Rough figures, taken from calculations and perturbed at random

We ran approximate DFT-HSE06 on the F-Nb pair (FO–NbHf) in m-hafnium oxide and found that its charge-state transition level (+1/+2) referenced to the VBM is 3.66 eV.